Rough figures, taken from calculations and perturbed at random

| Compound | Space group | Case | Functional | Remark | Result |
|---|---|---|---|---|---|
| monoclinic zirconium oxide | P2₁/c | Al–Si defect pair (Al(Zr)–Si(Zr)) | approximate HSE06 | - | Eb (positive means attraction) for EF at midgap 0.98 eV |
| GaAs (gallium monoarsenide) | - | S–Si defect pair (S(As)–Si(Ga)) | approximate HSE06 | - | Eb (positive means attraction) for S(As)• + Si(Ga)• + e⁻ ⇌ (S(As)-Si(Ga))• -0.56 eV |
| theta-aluminium oxide | - | Hf–vacancy defect pair (Hf(Al)–V(Al)) | approximate HSE06 | - | Eb (positive means attraction) for neutral defects 5.29 eV |
| GaN (gallium mononitride) | - | Al–Al defect pair (Al(Ga)–Al(Ga)) | approximate HSE06 | - | Eb (positive means attraction) for Al(Ga)× + Al(Ga)× ⇌ (Al(Ga)-Al(Ga))× -0.34 eV |
| cubic boron nitride | - | C–O defect pair (C(B)–O(N)) | approximate HSE06 | - | Eb (positive means attraction) for C(B)′ + O(N)× ⇌ (C(B)-O(N))′ 2.16 eV |
| 4H-SiC | P63mc | F on C's site next to Mg on Si's site | approximate HSE06 | - | Eb (positive means attraction) for F(C)• + Mg(Si)′′ ⇌ (F(C)-Mg(Si))′ 2.51 eV |
| InGaZnO₄ (indium gallium zinc oxide) | P2/m | F–Sn defect pair (F(O)–Sn(In)), long-range-ordered alloy | approximate HSE06 | - | Eb (positive means attraction) for F(O)• + Sn(In)• ⇌ (F(O)-Sn(In))•• -0.58 eV |
| HfZrO4 | Pc | W on Hf's site next to a vacancy of Hf, an ordered alloy | approximate HSE06 | W_Hf–v_Hf can rearrange into a lower defect; v_Hf can rearrange into a lower defect; a level of W_Hf–v_Hf may be missing | Eb (positive means attraction) for W(Hf)•• + V(Hf)′′′′ ⇌ (W(Hf)-V(Hf))′′ 1.48 eV |